* LaAlO3/NaSbO3 on SrTiO3(001): an ML model of a dielectric-dependent hybrid+SOC (remark: this method failed a lab check) VBO (first layer relative to the second layer) 0.75 eV
* Cr (110)/ML MoSi2N4 junction: ML-r2SCAN+rVV10 ideal work of separation (unrelaxed) 0.98 J/m²
* triclinic F8Li2Mn3 (0 1 1) in No. 2, from the bulk band edges: ML-HSE06 ionization potential (IP) 6.97 eV
* rhombohedral Hf8PdSb4Te8 in No. 166: ML-r2SCAN, quasi-harmonic to first order r²SCAN orientation-averaged coefficient of linear thermal expansion at 300 K 11.7 ×10⁻⁶ K⁻¹